Approximate values from a learned model for materials that may not exist:

When a film of orthorhombic SrZrO₃(001) on RbMnF₃(100) is calculated with ML-r2SCAN+rVV10 with HSE06 band edges, the valence band offset ΔE_v (positive if lower in RbMnF₃) is -0.1 eV.
We ran ML-r2SCAN with HSE06 band edges on AlGaN₂(000-1) covered by ErAs (remark: this method failed a lab check; 4f levels left out) and found that its Φ_Bn is 2.0 eV.
We ran ML-DFT (r2SCAN) on Zn3Ga4Ge4Au [P-3c1] and found that its electrical resistivity at 300 K is 34 μΩ-cm.
We ran ML-DFT (r2SCAN) on In₃₂AsP₃₁ [P-43m] and found that its optical dielectric constant calculated with r2SCAN is 10.